Surrogate-model predictions

InGaZnO4 (P2/m), Sb on In's site next to Sn on In's site, an ordered alloy; estimated HSE06; binding energy of the neutral pair -0.68 eV
SiO2 (P3221), interstitial cadmium diffusion, α-quartz, charge +2; ML-HSE06; migration enthalpy 0.15 eV